Machine-learning estimates, not calculations

With ML-estimated r2SCAN+rVV10, we obtain for Pm-3m ZrRh3(111) on Fm-3m Pd(111) an interfacial work of separation of 4.63 J/m².
With ML-estimated r2SCAN+rVV10, we obtain for a bcc Nb (110)/fluorite-type NiSi2 (111) junction an interfacial work of separation of 3.7 J/m².
With ML-estimated r2SCAN+rVV10, we obtain for a B20 PdGa (110)/α-V2C (010) junction an interfacial work of separation of 3.57 J/m².
Calculations on a rock-salt KI (100)/trigonal SrZn2As2 (0001) junction with ML-estimated r2SCAN+rVV10 yield an interfacial work of separation of 0.35 J/m².
With ML-estimated r2SCAN+rVV10, we obtain for a tetragonal TaMoN (001)/trigonal MgI2 (0001) junction (remark: this method failed a lab check: work of separation) an interfacial work of separation of 0.39 J/m².
Calculations on a hexagonal BeO (10-10)/tetragonal Ba2TiSi2O8 (100) junction with ML-estimated r2SCAN+rVV10 yield an interfacial work of separation of 1.08 J/m².
With ML-estimated r2SCAN+rVV10, we obtain for a cubic KZnF3 (100)/orthorhombic Ca2Si (001) junction an interfacial work of separation of 1.76 J/m².
With ML-estimated r2SCAN+rVV10, we obtain for a cubic Ir (111)/fcc Pb (111) junction an interfacial work of separation of 2.88 J/m².
With ML-estimated r2SCAN+rVV10, we obtain for a L12 VRh3 (111)/perovskite GdGaO3 (110) junction (remark: this method failed a lab check: work of separation) an interfacial work of separation of 2.16 J/m².
With ML-estimated r2SCAN+rVV10, we obtain for Fm-3m Ir(100) on Fm-3m BaF2(110) (remark: this method failed a lab check: work of separation) an interfacial work of separation of 0.54 J/m².
With ML-estimated r2SCAN+rVV10, we obtain for a hexagonal WC (11-20)/hexagonal Ho (10-10) junction an interfacial work of separation of 3.69 J/m².
With ML-estimated r2SCAN+rVV10, we obtain for a tetragonal MoSi2 (110)/rhombohedral CdCl2 (0001) junction (remark: this method failed a lab check: work of separation) an interfacial work of separation of 0.4 J/m².